According to ML-r2SCAN+rVV10, BL TaO2I (remark: this method failed a lab check) has a work of separation W_sep of 0.275 J m-2.

According to ML-r2SCAN+rVV10, BL CoTi2N2S2 (remark: this method failed a lab check) has a work of separation W_sep of 0.364 J m-2.

According to ML-r2SCAN+rVV10, BL RbC2N2H2S2Cl (remark: this method failed a lab check) has a work of separation W_sep of 0.310 J m-2.

At the ML-r2SCAN+rVV10 level, BL VSiSe3 (remark: this method failed a lab check) shows a work of separation W_sep of 0.281 J m-2.

According to ML-r2SCAN+rVV10, BL LiAuI4 (remark: this method failed a lab check) has a work of separation W_sep of 0.247 J m-2.

At the ML-r2SCAN+rVV10 level, BL AgSiSO3F3 (remark: this method failed a lab check) shows a work of separation W_sep of 0.219 J m-2.

According to ML-r2SCAN+rVV10, BL LiSBr (remark: this method failed a lab check) has a work of separation W_sep of 0.231 J m-2.

According to ML-r2SCAN+rVV10, the In2Se5 bilayer (space group No. 15) (remark: this method failed a lab check) has a work of separation W_sep of 0.317 J m-2.

At the ML-r2SCAN+rVV10 level, BL TaCoTe3 (remark: this method failed a lab check) shows a work of separation W_sep of 0.339 J m-2.

According to ML-r2SCAN+rVV10, BL ZrSeS (remark: this method failed a lab check) has a work of separation W_sep of 0.278 J m-2.

At the ML-r2SCAN+rVV10 level, BL ScHCl (remark: this method failed a lab check) shows a work of separation W_sep of 0.232 J m-2.

According to ML-r2SCAN+rVV10, bilayer CdI2O6 (remark: this method failed a lab check) has a work of separation W_sep of 0.789 J m-2.